| crystal | symmetry | functional | result |
|---|---|---|---|
| orthorhombic Ba2HgTe3 | Pnma | ML-r2SCAN meta-GGA | gap to the next-higher conduction band 0.1 eV |
| rhombohedral LiPu3Br8 | R-3m | ML-r2SCAN+rVV10 | electron spin polarisation at ε_F 100 % |